# Predictions of a model fitted to DFT for materials that may not exist (not simulated directly)

formula  symmetry  system  theory  remark  result
SrO₂(001) (I4/mmm) with a SiO₂(001) (I4̄2d) overlayer  -  -  ML-r²SCAN+rVV10 with HSE06 band edges  -  valence offset (film less substrate) -2.32 eV
LaNd3Ge4  Pmmn  -  ML-r²SCAN  -  mean linear thermal expansion at 300 K 11.9 ppm/K
Ag₂BiBSe₄  C2/m  -  ML-r²SCAN  -  shear modulus 12.0 GPa
Ti₃YTa₄  Pm3̄m  -  ML-r²SCAN  -  phonon-limited resistivity at 300 K 71 μΩ cm
SbSeS glass (atomic ratio Sb:Se:S = 49:44:7)  -  -  ML-r²SCAN with HSE06's shift  a learned potential made the glass; this method failed a lab check  estimated Tauc gap 0.98 eV
CuTe on ZnSe(001)  -  -  ML-r²SCAN  -  interface energy 0.56 J/m²
Ta₈AlNi₂Sn  Cccm  -  ML-PBEsol  -  formation energy -0.16 eV/atom
HoHg(110) (Pm3̄m)/NaI(110) (Fm3̄m)  -  -  ML-r²SCAN+rVV10  this method failed a lab check  work of separation 0.59 J/m²
Ba₂AlSi₃O₈(OH)  Cm  -  ML-r²SCAN  -  bulk modulus 76 GPa
TlC₁₂N₂H₈Cl  C2  -  ML-r²SCAN and r²SCAN+rVV10  -  electronic permittivity 3.44
Ca₂Pt₇GaP₃  I4̄m2  -  ML-r²SCAN  -  estimated band gap 0.00 eV
Ta₆Au₂C₃  P6̄2m  -  ML-r²SCAN  -  estimated band gap 0.00 eV
Ag₂CaGeSe₄  P4̄2m  -  ML-r²SCAN  -  mean lattice thermal conductivity with one isotope of each element at 300 K by the Boltzmann equation in r2SCAN 0.47 W/(m K)
Sc₆PdCu₅  Cmmm  -  ML-r²SCAN  -  plasma frequency 4.71 eV
Cd₂TeS  Cm  (310)-oriented surface  ML-r²SCAN+rVV10  -  surface energy 0.43 J/m2
PdNi47Ge6  P-6  (0001) surface  an ML model of the study of adsorption in HSE06+D4 (starting from r²SCAN+rVV10's structures)  -  adsorption energy of CO by HSE06+D4 -1.93 eV